Learned estimates of DFT results for known or invented materials (not simulated directly).

[ML-r²SCAN] In (Im-3m), dilute Ag solute: heat of solution ΔH_sol from the pure element = 0.23 eV